Estimates, from a fitted model

For each compound: ML-estimated formation enthalpy [eV/atom]; ML-estimated volume per atom [Å^3]; ML-estimated Debye characteristic temperature [K]; ML-estimated Young's modulus [gigapascals]
Sr10As6O25: -2.66, 14.1, 393, 110
Rb2LiGdCl6: -2.43, 28, 206, 29
ZrCoAg3P3F24: -2.62, 14.6, 206, 21
Si3SbAs6: -0.10, 22, 267, 64
Zr3As4: -1.14, 19.2, 338, 150
Sr2B3H2F11: -3.07, 12.1, 315, 41
Sr2Ta3Cd3Br3O11: -2.54, 16.3, 275, 90
NbSi1.98Ge0.02: -0.55, 14.6, 684, 360
CuSb2: -0.03, 23, 238, 80
Al0.96Mn0.04Co: -0.54, 11.8, 605, 250
CeMg3As3: -1.00, 24, 310, 90
Al5Ni3: -0.58, 13.9, 572, 220
CuI2: -0.23, 32, 134, 23
SrH2S2: -1.10, 20, 236, 27
CoH2TaO5: -1.92, 9.1, 470, 170
LiCd2: -0.20, 19.8, 222, 50